Al3 Sr8 (P$\bar{1}$) by ML-r2SCAN meta-GGA → stiffness coefficient c$_{33}$ 38 GPa